Properties predicted by machine learning for known or invented materials:

[ML-r2SCAN+rVV10] SrScAsTe in P312: predicted VBM–CBM gap = 0.41 eV
[ML-r²SCAN] LiZrMg2 in P4/nmm: predicted VBM–CBM gap = 0.00 eV
[ML-r2SCAN+rVV10] Ni2PdTe6 in No. 162: predicted VBM–CBM gap = 0.00 eV
[ML-r2SCAN+U] K3NpF6 in No. 14: predicted VBM–CBM gap = 2.10 eV
[ML-r2SCAN+rVV10] Sn3As4 in No. 121: predicted VBM–CBM gap = 0.32 eV
[ML-r²SCAN] SrThO3 in I4/mcm: predicted VBM–CBM gap = 4.03 eV
[ML-r²SCAN] Cd8Ru3Nb5O28 in No. 5: predicted VBM–CBM gap = 1.04 eV
[ML-r2SCAN+rVV10] Ga2AuBr5 in P42/m: predicted VBM–CBM gap = 2.96 eV
[ML-r²SCAN] Li3Co2H9 in No. 118: predicted VBM–CBM gap = 1.30 eV
[ML-r²SCAN] Ca3TaSn12 in No. 123: predicted VBM–CBM gap = 0.00 eV
[ML-r²SCAN] ordered CsScZn0.5Cd0.5Te3 in No. 63: predicted VBM–CBM gap = 1.31 eV
[ML-r2SCAN+rVV10] KNa3EuSi2Se6 in No. 5: predicted VBM–CBM gap = 0.82 eV